Learned estimates of DFT results for real and hypothetical materials:

La(H2PO2)3 (P-1)
functional: ML-r2SCAN
static k value: 5.99

orthorhombic AlIn2N3 (Cmc21)
functional: ML-r2SCANh
static k value: 10.4

tetragonal LaO2SSc (P4mm)
functional: ML-r2SCAN
static k value: 15.1

monoclinic Ag2F8KNaO8V4 (P2/c)
functional: ML-r2SCAN
static k value: 13.6

α-HfIN
functional: ML-r2SCAN and r2SCAN+rVV10
static k value: 13.9

cubic MnTe (F-43m)
functional: ML-HSEsol
static k value: 7.9

orthorhombic GaLaMoO6 (Pna21)
functional: ML-r2SCAN
static k value: 29.9

monoclinic Se3Zr (P21/m)
functional: ML-r2SCAN and r2SCAN+rVV10
static k value: 12.7

hexagonal CoKO2 (P63/mmc)
functional: ML-r2SCAN+U
static k value: 8.8

triclinic Cr2Na2O7 (P-1)
functional: ML-r2SCANh
static k value: 6.9

LiH2C5O4 (R-3)
functional: ML-r2SCAN and HSE06
static k value: 3.99

triclinic P2CdSc4O14·2H2O (P-1)
functional: ML-r2SCAN
static k value: 11.3

monoclinic Cd5Hg3STe7 (C2/m)
functional: ML-r2SCAN and r2SCAN+rVV10
static k value: 14.8

rhombohedral Ca3GeO6Zr (R-3c)
functional: ML-r2SCAN and HSE06
static k value: 35.6

triclinic Ga4Gd2Mn3O3Te9 (P-1)
functional: ML-r2SCAN+rVV10 and PBEsol+U
static k value: 16.1

orthorhombic CuLa2S5Sc (Pnma)
functional: ML-r2SCAN
static k value: 20.6

orthorhombic OTe (P212121)
functional: ML-r2SCAN
static k value: 16.3

orthorhombic CoN4TaZn3 (Cmm2)
functional: ML-r2SCAN and HSE06
static k value: 14.2

triclinic Cs2Hf3O8 (P-1)
functional: ML-HSE06
static k value: 10.3

tetragonal AlInTe4Zn (I-4)
functional: ML-r2SCAN
static k value: 10.8

orthorhombic B2O4Sr (Cccm)
functional: ML-r2SCAN+U and HSE06
static k value: 7.1

cubic CsI3Pb (Pm-3m)
functional: ML-r2SCAN and r2SCAN+rVV10
static k value: 23.6

CaAu2F8 (I422)
functional: ML-r2SCAN
static k value: 4.62

monoclinic Ge16O31 (Cm)
functional: ML-PBEsol+U
static k value: 12.6

monoclinic Al7LiN6O2 (P2/m)
functional: ML-r2SCANh
static k value: 8.7

monoclinic HNbO3Sn (Cc)
functional: ML-r2SCAN and r2SCAN+rVV10
static k value: 30.5

trigonal O15Pb5Ta4 (P-3m1)
functional: ML-r2SCAN
static k value: 144

Zn2Ga2O5 (P-1)
functional: ML-r2SCANh
static k value: 10.8

tetragonal In2Mg2Te5 (I-42d)
functional: ML-r2SCAN
static k value: 9.8

monoclinic AlCdMg2Se9Y3 (Cc)
functional: ML-r2SCANh
static k value: 14.0

Ba2CuF6 (Cmce)
functional: ML-r2SCAN and HSE06
static k value: 10.8

Li2W2O7 (Pnma)
functional: ML-r2SCAN
static k value: 23.8